{"formula": "monoclinic BaSb2B4O12", "sg": "#15", "xc": "ML-r²SCAN shifted to the HSE06 gap", "refractive index n (λ → ∞)": 1.71}
{"formula": "monoclinic ordered HfSe0.5S1.5", "sg": "#12", "xc": "ML-r²SCAN shifted to the HSE06 gap", "refractive index n (λ → ∞)": 2.83}